Machine-learning estimates, not calculations

{"formula": "4H-silicon carbide", "sg": "P6₃mc, #186", "case": "Sc atom occupying a C lattice site neighboring F at an interstitial site (Sc_C–Fᵢ)", "xc": "surrogate HSE06", "binding energy of the complex for Fermi energy at the valence band edge (> 0 is attractive) [eV]": 1.45}
{"formula": "wurtzite gallium(III) nitride", "case": "Hf atom occupying a Ga lattice site neighboring a N self-interstitial (Hf_Ga–Nᵢ)", "xc": "ML-estimated HSE06", "binding energy of the complex for (Hf_Ga-Nᵢ)[0] from Hf_Ga[+] + Nᵢ[−] (> 0 is attractive) [eV]": 1.47}
{"formula": "bixbyite In2O3", "sg": "Ia-3", "case": "Ca on In's site next to Zn on In's site", "xc": "surrogate HSE06", "binding energy of the complex for Fermi energy at mid-gap (> 0 is attractive) [eV]": -0.09}
{"formula": "diamond-cubic Ge", "sg": "Fd-3m", "case": "In on Ge's site next to interstitial Ni", "xc": "surrogate HSE06", "binding energy of the complex for (In_Ge-Niᵢ)[−] from In_Ge[−] + Niᵢ[0] (> 0 is attractive) [eV]": 0.08}
{"formula": "α-aluminium oxide", "sg": "R3̄c, #167", "case": "Li atom occupying an Al lattice site neighboring Cr at an interstitial site (Li_Al–Crᵢ)", "xc": "ML-HSE06", "binding energy of the complex for Fermi energy at the valence band edge (> 0 is attractive) [eV]": 0.74}
{"formula": "hexagonal lanthanum(III) oxide", "sg": "P3̄m1, #164", "case": "Si atom occupying a La lattice site neighboring Li at an interstitial site (Si_La–Liᵢ)", "xc": "ML-HSE06", "binding energy of the complex for neutral defects (> 0 is attractive) [eV]": 1.19}
{"formula": "c-silicon", "case": "substitutional Au neighboring Ni at an interstitial site (Au_Si–Niᵢ)", "xc": "surrogate HSE06", "binding energy of the complex for neutral defects (> 0 is attractive) [eV]": 0.64}
{"formula": "alpha-quartz SiO2", "sg": "P3221", "case": "Ga on Si's site next to Lu on Si's site", "xc": "surrogate HSE06", "binding energy of the complex for (Ga_Si-Lu_Si)[−] from Ga_Si[−] + Lu_Si[0] (> 0 is attractive) [eV]": 0.57}
{"formula": "m-hafnium dioxide", "case": "Na atom occupying a Hf lattice site neighboring a Hf-site vacancy (Na_Hf–V_Hf)", "xc": "estimated HSE06", "binding energy of the complex for Fermi energy at mid-gap (> 0 is attractive) [eV]": -1.49}
{"formula": "monoclinic ZrO2", "sg": "P21/c", "case": "Li on Zr's site next to Sr on Zr's site", "xc": "surrogate HSE06", "binding energy of the complex for (Li_Zr-Sr_Zr)[5−] from Li_Zr[3−] + Sr_Zr[2−] (> 0 is attractive) [eV]": -0.73}
{"formula": "ZB gallium(III) arsenide", "case": "Na atom occupying a Ga lattice site neighboring a Zn atom occupying a Ga lattice site (Na_Ga–Zn_Ga)", "xc": "ML-HSE06", "binding energy of the complex for (Na_Ga-Zn_Ga)[2−] from Na_Ga[−] + Zn_Ga[−] (> 0 is attractive) [eV]": -0.12}
{"formula": "diamond (carbon)", "case": "substitutional Au neighboring substitutional Ge (Au_C–Ge_C)", "xc": "ML-HSE06", "binding energy of the complex for (Au_C-Ge_C)[0] from Au_C[0] + Ge_C[0] (> 0 is attractive) [eV]": 1.23}
{"formula": "hafnon (hafnium orthosilicate)", "case": "Sr atom occupying a Si lattice site neighboring Cl at an interstitial site (Sr_Si–Clᵢ)", "xc": "ML-predicted HSE06", "binding energy of the complex for Fermi energy at mid-gap (> 0 is attractive) [eV]": 1.71}
{"formula": "h-boron nitride", "case": "C atom occupying a B lattice site neighboring Cl at an interstitial site (C_B–Clᵢ)", "xc": "surrogate HSE06", "binding energy of the complex for neutral defects (> 0 is attractive) [eV]": 2.55}
{"formula": "monoclinic gallia", "case": "Cr at an interstitial site neighboring an O self-interstitial (Crᵢ–Oᵢ)", "xc": "surrogate HSE06", "binding energy of the complex for (Crᵢ-Oᵢ)[−] from Crᵢ[+] + Oᵢ[2−] (> 0 is attractive) [eV]": 1.51}
{"formula": "CuAu-I ordered InGaAs2", "sg": "P-4m2", "case": "Mg on Ga's site next to a vacancy of Ga, an ordered alloy", "xc": "estimated HSE06", "binding energy of the complex for (Mg_Ga-V_Ga)[0] from Mg_Ga[−] + V_Ga[−] + 2 h⁺ (> 0 is attractive) [eV]": 0.32}